Properties predicted by machine learning for materials that may not exist (not calculations)

When the interface of GaAs1−xSbx (x = 0.875) with In0.3125Al0.6875As0.9375P0.0625 (substrate: InP(001)) is calculated with ML-HSE06 with spin–orbit coupling (remark: this method failed a lab check), the valence band offset ΔE_v (positive if lower in In0.3125Al0.6875As0.9375P0.0625) is 1.08 eV. We ran ML-r2SCAN meta-GGA on Fe12Mo3RuRh (R-3m) and found that its predicted VBM–CBM gap is 0.00 eV. We ran an ML model of the study of a defect (r²SCAN, against HSE06's band edges) on an oxygen self-interstitial in monoclinic PbVO2(PO4) (P21/c, monoclinic) (remark: further charges may be stable) and found that its ΔH_f of the defect at E_F = E_VBM + E_g/2 in its most favorable growth limit is 2.50 eV. We ran ML-r²SCAN+rVV10 with HSE06 band edges on antisite sulfur on the tungsten sublattice in rhombohedral WSeS (tungsten sulfoselenide) (R3m, rhombohedral) (remark: further charges may be stable) and found that its (0/-) charge transition level above the VBM is 0.75 eV. We ran ML-r2SCAN meta-GGA on rhombohedral Mg2Pd4AgSn (R-3m, rhombohedral) and found that its modulus of elasticity in shear is 29.6 GPa. We ran ML-r²SCAN+rVV10 with HSE06 band edges on Na(110) on AlN(10−10) (wurtzite structure) and found that its n-SBH is 2.50 eV. When a (10-1)-oriented monoclinic Li3Sr2TaN4 surface (C2/c, monoclinic) (from the bulk band edges) is calculated with ML-HSE06 hybrid DFT, the IP is 2.88 eV. When InAs/Al0.875Ga0.125Sb on InP(001) is calculated with ML-HSE06 with spin–orbit coupling (remark: this method failed a lab check), the valence band offset ΔE_v (positive if lower in Al0.875Ga0.125Sb) is -0.38 eV. When BiGaO3(001) covered by Bi2Te3(0001) is calculated with ML-r²SCAN+rVV10 with HSE06 band edges, the valence band offset ΔE_v (positive if lower in BiGaO3) is 1.53 eV. We ran ML-r2SCAN meta-GGA on a neutral Ni vacancy in Li2ReNi3 (P6/mmm) (Ni-rich) and found that its defect formation enthalpy ΔH_f is 1.46 eV. We ran ML-HSE06 hybrid DFT on carbon replacing gallium in hexagonal GaN (gallium nitride) (P63mc, hexagonal) (remark: further charges may be stable) and found that its (0/-) charge transition level above the VBM is 3.23 eV. We ran ML-r2SCAN meta-GGA on the (211) surface plane of orthorhombic PbSnO3 (lead metastannate) (Ima2, orthorhombic) and found that its IP is 5.70 eV. When Rh2Cu3 (I4/mmm) is calculated with ML-r2SCAN meta-GGA, the bulk resistivity at room temperature is 9.6 μΩ-cm. When Pd and In on each other's sites in Pd2In3 (P63/mmc) (charge: 0) is calculated with ML-r2SCAN meta-GGA, the E_f (close antisite pair) is 1.76 eV. We ran ML-r2SCAN meta-GGA on Rh3Ga (P63/mmc) and found that its modulus of elasticity in shear is 64 GPa. When monoclinic Al2Cr4O11 (C2/m, monoclinic) is calculated with ML-HSE06 hybrid DFT, the predicted VBM–CBM gap is 1.50 eV.